Crystal & Space group & Case & Functional & Remark & Result \\
\hline
amorphous Ge-As (19 at.% As, balance Ge) & - & - & ML-hybrid DFT (HSE06) & a learned potential made the glass & predicted band gap excluding tail states 1.5 eV \\
YGdLi$_{2}$F$_{8}$ & #82 & - & ML-DFT (r2SCAN) & - & optical dielectric constant calculated with r2SCAN 2.3 \\
Pt$_{2}$Ag$_{3}$Zr$_{6}$Mg$_{8}$Y & #115 & (001) facet & ML-RPBE & - & H adsorption energy (RPBE) -0.4 eV \\
CsCaSbTe$_{3}$ & #11 & Sb on the Ca site (SbCa) & ML-hybrid DFT (HSE06) & further charges may be stable & (0/−) level relative to the valence band maximum 1.2 eV \\